Machine-learning estimates, not calculations

| Compound | Functional | Remark | Ideal work of separation [J/m^2] |
|---|---|---|---|
| Ag2F(10-10) on TiW(100) [bcc (100)] | ML-r2SCAN+rVV10 | - | 3.42 |
| Y5Ge3(10-10) on SrZnO2(001) | ML-r2SCAN+rVV10 | this method failed a lab check: work of separation | 2 |
| Rh(110) on orthorhombic BaTiO3(010) | ML-r2SCAN+rVV10 | this method failed a lab check: work of separation | 1.44 |
| PdCoO2(01−12) (delafossite type) covered by Sr(001) | ML-r2SCAN+rVV10 | this method has passed no lab check, and failed one on pairs that react | 2.1 |
| R-3c Ba3W2O9(01-12) on F-43m TiNiSn(110) | ML-r2SCAN+rVV10 | - | 1.23 |
| Mo2GaC(0001) on BaAu2O4(110) | ML-r2SCAN+rVV10 | this method failed a lab check: work of separation | 3.87 |
| PbWO4(101) (scheelite type) covered by Pb(111) | ML-r2SCAN+rVV10 | this method failed a lab check: a work of adhesion's change between two substrates | 0.39 |
| Mo5Si3(110) on RuSi(100) | ML-r2SCAN+rVV10 | this method failed a lab check: work of separation | 4.08 |
| Cmcm CaTi2O4(001) on Cmcm Hf3AlN(001) | ML-r2SCAN+rVV10 | - | 2.5 |
| SiO2(100) (rutile structure) covered by Zr(0001) | ML-r2SCAN+rVV10 | this method failed a lab check: a work of adhesion's change between two substrates | 1.51 |
| HfB2(11-20) on ScPt3(100) | ML-r2SCAN+rVV10 | - | 4.59 |
| P63/mmc Ti3AlC2(0001) on I41/amd WB(001) | ML-r2SCAN+rVV10 | - | 5.3 |
| Fm-3m ZrN(100) on P63/mmc Er(10-11) | ML-r2SCAN+rVV10 | - | 2.39 |
| ZrTe2(0001) on InGaO3(0001) | ML-r2SCAN+rVV10 | this method failed a lab check: work of separation | 0.27 |
| NiSb(0001) on Ni2In3(10-10) | ML-r2SCAN+rVV10 | - | 2.88 |
| ScPd3(111) on Pt(111) | ML-r2SCAN+rVV10 | - | 4.29 |
| MgMoN2(10-10) on YPO4(100) | ML-r2SCAN+rVV10 | - | 0.86 |
| BaO(100) on cubic ZrO2(110) | ML-r2SCAN+rVV10 | - | 1.44 |
| HoTe(100) on V3B4(001) | ML-r2SCAN+rVV10 | - | 2.41 |
| YB12(111) on Pd13Te3(111) | ML-r2SCAN+rVV10 | - | 3.43 |
| MoN-terminated MoN(11−20) (δ-MoN type) covered by Ce(111) | ML-r2SCAN+rVV10 | this method has passed no lab check, and failed one on pairs that react | 3.52 |
| Fm-3m ScAs(100) on P21/m ZrSe3(001) | ML-r2SCAN+rVV10 | this method failed a lab check: work of separation | 0.36 |
| Sr-terminated SrHfO3(010) (orthorhombic perovskite type) covered by Ir(001) | ML-r2SCAN+rVV10 | this method failed a lab check: a work of adhesion's change between two substrates | 1.32 |
| RuSi(100) on BAs(110) | ML-r2SCAN+rVV10 | - | 1.98 |
| AlB2(0001) on Cs2ZrCl6(110) | ML-r2SCAN+rVV10 | this method failed a lab check: work of separation | 0.21 |
| Ti2AlC(0001) on PrPt2(111) | ML-r2SCAN+rVV10 | - | 3.78 |
| LaGaO3(010) (orthorhombic perovskite type) covered by Ce(111) | ML-r2SCAN+rVV10 | this method failed a lab check: a work of adhesion's change between two substrates | 3.87 |
| Fm-3m CoSi2(111) on I4/mmm Sr2ZnN2(001) | ML-r2SCAN+rVV10 | this method failed a lab check: work of separation | 1.08 |
| ScRh3(100) on LaCuOSe(101) | ML-r2SCAN+rVV10 | this method failed a lab check: work of separation | 2.09 |
| MgWO4(010) (wolframite type) covered by Sr(001) | ML-r2SCAN+rVV10 | this method failed a lab check: a work of adhesion's change between two substrates | 0.88 |
| ZrC(001) (rock salt type) covered by AgMg(110) | ML-r2SCAN+rVV10 | this method has passed no lab check, and failed one on pairs that react | 1.57 |
| In(110) on CuMnAs(001) | ML-r2SCAN+rVV10 | - | 2.11 |